a-TaB (atomic ratio Ta:B = 28:72); ML-r²SCAN (remark: a learned potential made the glass); formation energy: -0.28 eV/atom
a-LaSbTe (atomic ratio La:Sb:Te = 50:17:33); ML-r2SCAN+rVV10 (remark: a learned potential made the glass); formation energy: -1.31 eV/atom
a-In–Zn–Sn–Zr–O (13 at.% In, 11.4 at.% Zn, 8.6 at.% Sn, 6.3 at.% Zr and 60.7 at.% O); ML-r2SCAN+rVV10 (remark: a learned potential made the glass); formation energy: -2.06 eV/atom
Ti₀.₆₄Ni₀.₁₅La₀.₁₂Zr₀.₀₉ glass; ML-r²SCAN (remark: a learned potential made the glass); formation energy: 0.02 eV/atom
amorphous Mo58La26Si16 oxide; ML-r2SCAN+rVV10 (remark: a learned potential made the glass); formation energy: -2.78 eV/atom
amorphous La62Ti38; ML-r²SCAN (remark: a learned potential made the glass); formation energy: 0.20 eV/atom
amorphous Nb39Y29Hf20Co12 oxide; ML-r2SCAN+rVV10 (remark: a learned potential made the glass); formation energy: -3.27 eV/atom
amorphous Ta72H12C16 at 1.996 g/cm³; ML-r2SCAN+rVV10 (remark: a learned potential made the glass); formation energy: -0.05 eV/atom
NaLaSi amorphous alloy (atomic ratio Na:La:Si = 82:8:10); ML-r²SCAN (remark: a learned potential made the glass); formation energy: -0.04 eV/atom
amorphous In53Zn26Hf21 oxide; ML-r2SCAN+rVV10 (remark: a learned potential made the glass); formation energy: -2.21 eV/atom
a-LaS (atomic ratio La:S = 46:54); ML-r2SCAN+rVV10 (remark: a learned potential made the glass); formation energy: -2.28 eV/atom
amorphous Sn50Hf32Si18 oxide; ML-r2SCAN+rVV10 (remark: a learned potential made the glass); formation energy: -2.55 eV/atom